Machine-learning estimates, not calculations

ferroelectric orthorhombic hafnia, tellurium–vacancy complex (Te$_{O}$–V$_{O}$) by ML-estimated HSE06 (remark: shallow levels aren't counted) => transition level below conduction band (0/-2) 0.83 eV
4H-silicon carbide, cobalt–manganese complex (Co$_{i}$–Mn$_{i}$) by ML-estimated HSE06 (remark: shallow levels aren't counted) => transition level below conduction band (+2/+1) 1.57 eV
zircon-type hafnium orthosilicate, titanium–tungsten complex (Ti$_{Hf}$–W$_{Si}$) by surrogate HSE06 (remark: shallow levels aren't counted) => transition level below conduction band (0/-1) 2.63 eV
zinc-blende GaP (F-43m), Mg on Ga's site next to W on Ga's site by ML-predicted HSE06 (remark: shallow levels aren't counted) => transition level below conduction band (0/-1) 0.47 eV
zinc-blende Si$_{0.5}$Ge$_{0.5}$ (F$\bar{4}$3m), germanium–tantalum complex (Ge$_{Si}$–Ta$_{Ge}$), ordered alloy by ML-predicted HSE06 (remark: shallow levels aren't counted) => transition level below conduction band (+1/0) 0.04 eV
2H-MoS2 (P63/mmc), C on Mo's site next to interstitial Li by surrogate HSE06 (remark: shallow levels aren't counted) => transition level below conduction band (0/-1) 1.03 eV
HfZrO4 (Pc), In on Hf's site next to N on O's site, an ordered alloy by ML-HSE06 (remark: shallow levels aren't counted) => transition level below conduction band (0/-2) 3.4 eV